{"compound": "CsTlTe2", "space_group": "C2/c", "system": "(110) face, from the bulk band edges", "method": "ML-r2SCAN", "ionization energy [eV]": 4.10}
{"compound": "CdHg2Bi3F15", "space_group": "P1", "method": "ML-r²SCAN+rVV10", "hole mass [m_e]": 6.3}
{"compound": "a-Sm0.6P0.4O1.9 on SiGe", "method": "ML-r²SCAN with hybrid band edges", "remark": "a learned potential made the glass; this method failed a lab check; 4f levels left out", "electron barrier [eV]": 3.07}
{"compound": "SnO(SeO3)", "space_group": "Ima2", "system": "(110) face, from the bulk band edges", "method": "ML-HSE06", "ionization energy [eV]": 8.78}